Wherever a method is named below, the value is a machine-learned estimate of what it would give, not a calculation or measurement. Some random noise has been added.

Note that the ML-predicted HSE06 neutral-pair binding energy (positive when the pair is more stable than its separate neutral parts) for SiGe, ordered as zinc blende (the real alloy is random) with one Zn atom in an interstitial position sitting right next to the As-on-Ge substitution is 0.3 eV.
Our ML-predicted HSE06 estimate of the defect-pair binding energy (all species neutral, positive for attraction) for an extra H atom between lattice sites in the first coordination shell of Cr on the Si sublattice in SiGe, ordered as zinc blende (the real alloy is random) is about 2.09 eV.
The ML-predicted r2SCAN functional places the interface segregation energy (lowest-energy interface site minus semiconductor bulk site) for one Ta atom in an interstitial position sitting between the WGe2 (MoSi2 type) film and the Si(001) surface (remark: an idealized interface) at about -2.1 eV.
For a system consisting of the Pt(001)-on-berlinite-type GaPO4(01-12) interface carrying an amount of B equivalent to 2/3 ML (remark: not checked against measurements), the ML-predicted r2SCAN relaxed interfacial work of separation is about 0.9 J/m².
For a system consisting of the complex formed when one vanadium atom in an interstitial position joins a vacant site bordered by four Si in substitutional positions in germanium, the ML-predicted HSE06 interstitial binding energy (relative to the existing neutral cluster and a distant neutral interstitial, positive if bound) is 3.9 eV.
In this work, the attachment energy (one extra neutral interstitial joining a neutral cluster, positive if bound) for an interstitial Zn atom attached to a monovacancy with three As substituted in its first shell in silicon at the ML-predicted HSE06 level is 4.43 eV.
Applied to the Sb_Ge substitutional defect at the interface of Ge(001) with an overlayer of HfSi2 (remark: an idealized interface), ML-predicted r2SCAN gives the interfacial dopant segregation energy as -1.0 eV.
Turning to amorphous Dy0.9Si0.1O1.55 on SiGe(001) with the Ga-on-Si substitution at the interface (remark: an idealized interface; a learned potential made the glass), the ML-predicted r2SCAN best-site segregation energy amounts to 0.5 eV.
In the ML-predicted r2SCAN description of a single Li interstitial at the buried interface of Ag (fcc)-covered Ge(001) (remark: an idealized interface), the best-site segregation energy (interface minus semiconductor interior) is -0.7 eV.
If ML-predicted HSE06 is used for an extra Mn atom between lattice sites in the first coordination shell of an interstitial Al atom in monoclinic HfO2, the resulting defect-pair binding energy (all species neutral, positive for attraction) is about -0.25 eV.
Within ML-predicted r2SCAN+rVV10, the work of adhesion (energy per area to part the interface into relaxed surfaces, leaving the impurity where the energy is lower) for Sn(100) in contact with lithium niobate-type LiNbO3(11-20) across an interface containing 3/4 ML of F (remark: this method failed a lab check: a work of adhesion's change between two substrates) comes to 1.32 J/m2.
According to ML-predicted HSE06, the complex binding energy (sum of the two neutral formation energies minus that of the neutral pair) for Sn substituting for Cu adjacent to Ti at an interstitial site in Cu2O (Pn-3m) equals 0.7 eV.
Going by ML-predicted r2SCAN, the segregation energy (minimum dopant energy over interface sites minus its energy within the semiconductor) for the Au_i defect at the interface of TiB2 on Si(111) (remark: an idealized interface) should be -2.12 eV.
In ML-predicted HSE06, the interstitial trapping energy associated with H at an interstitial site held at the dopant-decorated vacancy PV in germanium (remark: all defects neutral) is about 1.9 eV.
For one Se atom in place of a host O atom and a single Co atom replacing Be on neighbouring sites in BeO, ML-predicted HSE06 gives the binding energy (energy released when two neutral defects form a neutral pair) as about 1.3 eV.
